Rough figures, taken from calculations and perturbed at random

| compound | space group | case | method | remark | result |
|---|---|---|---|---|---|
| wurtzite AlN | - | -3 state of vacancy-mediated Y_Al (V_Al partner) | approximate HSE06 | - | migration barrier (within the (0 0 1) plane) 2.75 eV |
| hafnon, HfSiO4 | - | nearest-neighbor pair of an Y atom occupying a Hf site and Ti substituting for Hf | approximate HSE06 | - | charge-neutral pair binding energy -0.23 eV |
| rock-salt MgO | - | Ti interstitial in the +4 charge state | approximate r2SCAN | In r2SCAN another form that isn't compact lies up to 0.3 eV below the one that the barrier counts from | hopping barrier for long-range diffusion (in all three dimensions) 2.81 eV |
| cubic Y2O3 | - | complex of Al on the Y sublattice and F substituting for O at nearest-neighbour separation | approximate HSE06 | - | ε(+2/+1) referenced to the valence band edge 1.13 eV |
| corundum (Al2O3) | - | complex of C replacing an O atom and La at an Al site | approximate HSE06 | C_O–La_Al(+4) may not be converged; the host may rearrange around C_O–La_Al(+4); C_O(+4) may not be converged | pair binding energy (C_O(+4) + La_Al(0) → C_O–La_Al(+4)) 1.71 eV |
| β-Si3N4 | - | substitutional Al on the Si site with the Ge_Si substitutional defect as its nearest neighbour | approximate HSE06 | - | binding energy (attraction positive) for Al_Si(0) + Ge_Si(0) → Al_Si–Ge_Si(0) -0.26 eV |
| AlAs | F-43m | migration of interstitial Sn, zinc-blende, charge 0 | approximate HSE06 | - | migration barrier (in all three dimensions) 0.81 eV |
| bixbyite In2O3 | - | complex of the Mo_In substitutional defect and a single F interstitial at nearest-neighbour separation | approximate HSE06 | F_i can rearrange into a lower defect | binding energy with pair and constituents neutral 2.46 eV |
| monoclinic HfO2 | - | one Sr atom in place of a host Hf atom as a nearest neighbour of the Si-on-Hf substitution | approximate HSE06 | some electrons of Si_Hf–Sr_Hf(-4) may be the host's own | ε(-2/-4) measured down from the conduction band edge 0.27 eV |
| BN | F-43m | C atom occupying a N site next to the N vacancy | approximate HSE06 | C_N–v_N can rearrange into a lower defect | transition level above valence band (0/-1) 5.02 eV |
| 2H-WSe2 | P63/mmc | N_Se-V_W pair | approximate HSE06 | - | transition level above valence band (-1/-2) 1.05 eV |
| monoclinic ZrO2 | - | fluorine on the oxygen site next to interstitial fluorine | approximate HSE06 | F_O–F_i(+2) can rearrange into a lower defect; F_O–F_i can rearrange into a lower defect; F_i(+1) can rearrange into a lower defect; F_i can rearrange into a lower defect | energy lowering upon pairing, F_O(+1) + F_i(+1) → F_O–F_i(+2) 0.02 eV |
| silicon | - | interstitially diffusing K in charge state +1 | approximate r2SCAN | - | activation energy for migration (in all three dimensions) 1.18 eV |
| SrTiO3 | I4/mcm | Cl_O–V_O complex in charge state +3, tetragonal | approximate r2SCAN | The guest and the vacancy have formal charges of one sign, so they may repel, and be kept together only by the definition | activation energy for migration (in all three dimensions) 0.53 eV |
| rutile TiO2 | - | V_O-V_Ti pair | approximate HSE06 | sensitive to the host's soft mode; the host may rearrange around v_O–v_Ti(+1); the host may rearrange around v_Ti(-1) | stabilization energy of the pair in v_O(+2) + v_Ti(-1) → v_O–v_Ti(+1) 1.26 eV |
| wurtzite GaN | - | Al_Ga-Si_Ga pair | approximate HSE06 | - | equilibrium binding energy at mid-gap -0.33 eV |
| zinc-blende GaAs | - | Be on Ga's site next to Se on As's site | approximate HSE06 | - | binding energy evaluated at mid-gap 0.21 eV |
| InGaZnO4 | P2/m | nearest-neighbour pair of N occupying one O site and the Mg_Zn substitutional defect, an ordered alloy | approximate HSE06 | Mg_Zn–N_O(+4) has rearranged away from the named sites; Mg_Zn–N_O(+4) may not be converged | E_C − ε(+4/0) 2.57 eV |
| 4H-SiC | - | Ti on Si's site next to interstitial N | approximate HSE06 | Ti_Si–N_i can rearrange into a lower defect; N_i can rearrange into a lower defect | binding energy for all-neutral constituents 0.76 eV |
| cubic GaSb | - | nearest-neighbour pair of Zn at a site normally held by Ga and a vacant Sb site | approximate HSE06 | the host may rearrange around Zn_Ga–v_Sb(-2) | 0/-2 ionization level above the VBM 0.29 eV |
| ZnTe | F-43m | interstitial B in charge state -1, zinc-blende | approximate HSE06 | - | long-range migration barrier (in all three dimensions) 0.94 eV |
| InGaAs2 | - | Sb_i in charge state +1, ordered zinc-blende | approximate HSE06 | The search reached its limit of time before it had tried every likely hop, so a lower path is likelier than usual | migration barrier (along [1 0 0]) 1.24 eV |
| bulk 2H-WS2 | - | Ta on W's site next to a vacancy of W | approximate HSE06 | - | pair binding energy for a Fermi level at mid-gap -0.24 eV |
| Hf0.5Zr0.5O2 in hafnia's polar orthorhombic form, with Hf and Zr in alternate (001) planes | - | Al substituting for Zr paired with a V_O vacancy | approximate HSE06 | - | complex binding energy for total charge -3 -0.44 eV |
| wurtzite ZnO | - | 1NN complex of the S_O substitutional defect with a single Cl atom replacing O | approximate HSE06 | - | binding energy (positive if they attract) (between neutral defects) -0.47 eV |
| Ta | - | Co_Ta-V_Ta pair, bcc | approximate r2SCAN | - | migration enthalpy (in all three dimensions) 1.66 eV |
| ZnS | - | In(i), q = +3, zinc-blende | approximate r2SCAN | In r2SCAN a form with the displaced host atom further from the guest, or the host further rearranged, lies up to 0.3 eV below the lowest compact form | hopping barrier for long-range diffusion (in all three dimensions) 1.2 eV |
| bixbyite Sc2O3 | - | mobile interstitial Ti in the +4 charge state | approximate HSE06 | r2SCAN's barrier changed by -0.44 eV from the smaller supercell to the larger, so it may not be converged in the cell's size; In r2SCAN a form with the displaced host atom further from the guest, or the host further rearranged, lies up to 0.1 eV below the lowest compact form | migration barrier (in all three dimensions) 1.54 eV |
| cubic InP | F-43m | complex of Cd on the In site and a vacancy on the In site | approximate HSE06 | Cd_In–v_In can rearrange into a lower defect; v_In can rearrange into a lower defect | stabilization energy of the pair in Cd_In(-1) + v_In(-2) → Cd_In–v_In(-3) -0.17 eV |
| cubic GaP | - | extra, interstitial H atom paired with a H atom at an interstitial site | approximate HSE06 | - | equilibrium binding energy at the conduction band's bottom 0.1 eV |
| Ir | Fm-3m | gallium hopping via vacancies, fcc, on Ir's site, paired with a vacancy of Ir | approximate r2SCAN | - | long-range migration barrier (in all three dimensions) 2.99 eV |
| rutile GeO2 | - | F at a site normally held by O and substitutional Sb on the Ge site side by side | approximate HSE06 | - | binding energy (Fermi level at the valence band's top) -0.8 eV |